Estimates, from a fitted model

# ML-estimated atomic volume [Å³/atom]; ML-estimated hardness [gigapascals]; ML-estimated modulus of compression [GPa]; ML-estimated formation enthalpy [eV/atom]
Fe3Sc2Na3O9 11.9, 5.4, 120, -2.4
Fe3V2Ge3O12 10.7, 10, 153, -2.0
Y6SeO12 (R-3) 13.2, 9, 159, -3.4
HgK2H2Br4O 25, 0.51, 16.0, -1.2
FeBa2TeO6 13.5, 8, 146, -2.3
CdVY3O8 13.4, 8.0, 127, -3.2
MgNaPS4 22, 1.9, 30.3, -1.0
Sr2Pd0.96Fe0.04O3 15.0, 6.7, 113, -2.4